Surrogate-model predictions

The Ga_Zr substitutional defect and In at a site normally held by Zr on neighbouring sites in monoclinic ZrO2 was studied in estimated HSE06, where its binding energy (positive if they attract) (Fermi level at the host's own trapped hole's level) equals 0.98 eV.

Within ML-HSE06, a Mn_Ga substitution next to a H_i interstitial in β-Ga2O3 (C2/m) is found to have a binding energy (positive if they attract) (Mn_Ga(-1) + H_i(+1) → Mn_Ga–H_i(0)) of 0.57 eV.

The O_Ge-Sb_Ge complex in diamond-cubic Ge was studied in surrogate HSE06, where its complex binding energy for total charge -1 equals 1.35 eV.

Within estimated HSE06, a Cr interstitial next to an extra, interstitial H atom in silicon is found to have a complex binding energy for total charge +1 of 1.21 eV.

Within surrogate HSE06, a Sc_Hf substitution next to a F_i interstitial in HfZrO4 (Pc) (an ordered alloy) is found to have an equilibrium binding energy at the conduction band's bottom of 0.03 eV.

Within ML-HSE06, O at an interstitial site and the Cu interstitial on neighbouring sites in monoclinic HfO2 is found to have a complex binding energy for total charge 0 of 1.48 eV.

A nearest-neighbor pair of substitutional magnesium on the silicon sublattice and arsenic substituting for silicon in 4H-SiC (P63mc) was studied in ML-estimated HSE06, where its binding energy (positive if they attract) (As_Si(+1) + Mg_Si(-2) → As_Si–Mg_Si(-1)) equals 0.9 eV.

Within estimated HSE06, the Nb_Ti-K_i pair in rutile TiO2 is found to have a binding energy with pair and constituents neutral of -0.02 eV.

Br on S's site next to interstitial Cl in 2H-MoS2 (P63/mmc) was studied in ML-estimated HSE06, where its reaction energy gain for Br_S(+1) + Cl_i(+1) → Br_S–Cl_i(+2) equals -0.36 eV.

Within ML-estimated HSE06, the 1NN complex of the As_O substitutional defect with the Zr-on-Si substitution in low quartz (SiO2) is found to have an energy released by the reaction As_O(+3) + Zr_Si(0) → As_O–Zr_Si(+3) of 2.54 eV.

Within ML-predicted HSE06, the Si_In substitutional defect as a nearest neighbour of interstitial Cr in In0.5Ga0.5As, with In and Ga in alternate (001) planes (the real alloy is mostly random) is found to have an energy lowering upon pairing, Si_In(+1) + Cr_i(+1) → Si_In–Cr_i(+2) of -0.23 eV.

Within ML-predicted HSE06, a vacancy left by a missing N atom in the first coordination shell of one Nb atom in place of a host Al atom in wurtzite AlN is found to have a charge-conserving binding energy for Nb_Al(+1) + v_N(+1) → Nb_Al–v_N(+2) of 0.39 eV.

Na on Ga's site next to interstitial Ga in wurtzite GaN was studied in ML-predicted HSE06, where its binding energy in the neutral charge state equals 7.15 eV.

One Ni atom in place of a host Al atom adjacent to a single C atom replacing O in alpha-Al2O3 (R-3c) was studied in ML-estimated HSE06, where its energy released by the reaction C_O(0) + Ni_Al(-1) → C_O–Ni_Al(-1) equals 1.12 eV.

Within ML-predicted HSE06, N on O's site next to Ti on In's site in c-In2O3 is found to have a neutral-state association energy of 1.24 eV.

La on the In site next to a Si atom occupying an O site in crystalline InGaZnO4, with Ga and Zn ordered in rows was studied in ML-estimated HSE06, where its pair binding energy (La_In(0) + Si_O(+4) → La_In–Si_O(+4)) equals 0.31 eV.